Estimates, from a fitted model

For each compound: ML-estimated lattice thermal conductivity [W/(m K)]; ML-estimated volume per atom V₀ [Å³ per atom]; ML-estimated highest phonon frequency [cm⁻¹]; ML-estimated Debye temperature [K]; ML-estimated point of fusion [kelvin]
AgMgS2: 1.58 20.0 353 259 1192
PdHoSb: 5.3 22.8 173 269 1783
GdNaTe2: 1.49 32.0 159 186 1515
Zn3GeO: 2.12 15.16 365 250 810
CsInSe6: 0.66 31.4 266 148 777
Nb0.85Co0.92Pd0.08Sb: 3.42 17.64 282 342 1609
AlTl0.98Ag0.02SiO4: 1.86 15.20 1120 351 1361
MgCa2Sb2: 1.65 29.7 258 263 1441
tetragonal Sn3Cd5K2 (I4/mmm): 1.03 28.7 146 158 706
Ba5In2Sb6: 0.72 36.9 164 177 1311
CuLi6Ge2: 2.64 14.73 442 445 1034
GaZn2Ca4Sb5: 1.20 27.3 231 241 1270
Zn2InP2: 3.60 19.88 317 304 1159
CaZn0.2Mg1.8As2: 2.98 23.1 288 355 1639
Ta4FeSe8: 3.78 20.1 284 229 1601
Te2GeSbSe: 0.70 29.1 254 185 815
Ge2P2Te5: 0.75 26.8 270 193 744
Ag3As7Si: 0.94 21.7 398 235 937
Al2Sr3As4: 1.51 26.7 350 273 1646
YbPdGa1.4Tl0.6: 1.96 19.57 214 209 1171
Ru2AlGd: 8.6 17.13 325 297 1859
La3CoPd2 (Pnma): 1.73 24.2 169 158 1038
Ni3CeBi2: 2.39 19.12 219 221 1295
Ti0.02Ge0.99Te0.25Se0.75: 1.00 24.8 209 213 833
Ga2CaGeSe6: 1.08 25.3 314 223 1097
CrAgTe2: 0.51 25.0 230 143 1119
CuHgInSe3: 0.85 25.6 222 182 1073
ZnBiTe: 1.43 29.8 170 155 873
Ga9Er5: 5.2 20.5 248 294 1609
Nd0.85Ru0.6Fe3.4Sb12: 1.16 22.5 259 293 1187
BiTiSb3: 1.53 25.5 224 210 939